Rough figures, taken from calculations and perturbed at random.

With exchange and correlation described by approximate HSE06, the E_b for neutral pair from neutral constituents (positive = bound) for the complex formed by F at the O position and Hf at the Zr position in monoclinic zirconium dioxide is 0.2 eV.
For the complex formed by Ge at the Y position and an O-site vacancy in cubic yttria (Ia3̄, No. 206), the approximate HSE06 E_CBM - E(−1/−2) is about 1.0 eV.
The approximate r²SCAN+rVV10 with HSE06 band edges result for the hole barrier height of the Ru₂B₃(101̄0) [P6₃/mmc]/MgF₂(110) [P4₂/mnm] contact (remark: this method failed a lab check: a barrier's change between two metals on one substrate) is about 7.13 eV.
Method: approximate r2SCAN; property: highest TS energy among impurity hops; structure: vacancy-mediated Bi diffusion on the Si sublattice in 3C-silicon carbide (neutral charge state, unpaired electrons: 1) (remark: The lowest form's or the saddle's largest moves, in the smaller cell and then in HSE06, add up to over 0.8 Å, so HSE06's value is less sure); value: 4.38 eV.
For the complex formed by Hf at the Zr position and N at the O position in monoclinic zirconium dioxide (P2₁/c, No. 14), approximate r2SCAN gives the lowest calculated energy vs. the NN pair (charge -1, separation 4.52 Å) as 0.22 eV.
What does approximate r2SCAN give for the highest TS energy among impurity hops of vacancy-mediated Ga diffusion on the Zn sublattice in wurtzite zinc(II) oxide (1- charge state)? about 1.5 eV.
